Properties predicted by machine learning for known or invented materials (not calculations)

| Compound | Space group | Functional | 650 nm reflectance [%] |
|---|---|---|---|
| La2NiIrGe4 | Amm2 | ML-r2SCAN | 48 |
| ScTa2 | #194 | ML-r2SCAN | 57 |
| NaSr2Si2B8 | R3m | ML-r2SCAN | 30 |
| Sn2PdS4 | #227 | ML-r2SCAN | 29 |
| ScV5Mo2 | #139 | ML-r2SCAN | 59 |
| ScMn4Co4B5C | #63 | ML-r2SCAN | 56 |
| Y2CaPd3Bi4 | #115 | ML-r²SCAN+rVV10 | 49 |
| Y4NiAl12 | Im-3m | ML-r2SCAN | 58 |
| NiSe | #160 | ML-r2SCAN | 59 |
| AuNiSiB2 | #119 | ML-r2SCAN | 53 |
| YScAl | #189 | ML-r2SCAN | 56 |
| Ca2Au3Ge2 | #12 | ML-r2SCAN | 56 |
| NiZn4 | I-43m | ML-r2SCAN | 66 |
| La6BiAs2Se3 | #12 | ML-r²SCAN+rVV10 | 20 |
| Mn3Pd4Ga | #160 | ML-r2SCAN | 55 |
| Ni3Pt2Si2 | #12 | ML-r2SCAN | 57 |
| Sr3TiGa2 | #123 | ML-r2SCAN | 58 |
| LaYPd2Ga2 | P-3m1 | ML-r2SCAN | 61 |
| Sr3In3Al8 | #71 | ML-r2SCAN | 62 |
| Y4NiAg | F-43m | ML-r2SCAN | 54 |
| LaAgCuGe2 | I-4m2 | ML-r2SCAN | 48 |
| NbCrB2 | #38 | ML-r2SCAN | 53 |
| CaAgAuN | #129 | ML-r2SCAN | 51 |
| Ga4Sn3Ir3RuRh3 | #119 | ML-r2SCAN | 51 |